Task: estimate the ML-HSE result for Rb3GaO3 (space group C2/m).
Answer: optical permittivity ε_opt 2.79